Machine-learning estimates, not calculations

compound & system & method & binding energy (positive if they attract) (Mo_Hf(-1) + K_i(+1) → Mo_Hf–K_i(0)) [eV] \\
\hline
monoclinic hafnium dioxide & Mo dopant on a Hf site next to a K interstitial defect & ML-HSE & 0.54 \\